Estimates, from a fitted model

Columns: ML-estimated lattice constant c [angstroms]; ML-estimated average atomic volume [Å³]; ML-estimated volume modulus [gigapascals]
FeNiMo3S8 (P63mc, no. 186) 10.42, 17.0, 90
LaIr (R-3m, no. 166) 12.20, 23, 100
P63/mmc Mg0.3Ni0.7 11.63, 13.1, 130
Ba2MgH6 (P-3m1, no. 164) 6.22, 14.4, 38
Bi4Cl4Fe (P63, no. 173) 9.63, 29, 27
I-42m NdIr4In2Ge4 9.29, 18.5, 150
Tl3Si2I9 (P63/mmc, no. 194) 11.59, 39, 15
R-3 InGaF6 14.71, 13.1, 23
R-3c Ca4CdTe6 12.56, 31, 37
ScGeTm (I4/mmm, no. 139) 11.30, 22, 79
SmCoS4 (I41/amd, no. 141) 7.86, 19.2, 73
Y2TaO2 (I4/mmm, no. 139) 11.34, 15.9, 150
Lu3Ba4 (R-3, no. 148) 18.91, 46, 16
Zr1.76Nb0.24Al0.5Sn0.5C (P63/mmc, no. 194) 17.98, 17.0, 140
R-3c Fe0.1Cr1.9S3 17.41, 16.9, 80
ZnNi4O8 (R-3m, no. 166) 17.40, 10.3, 120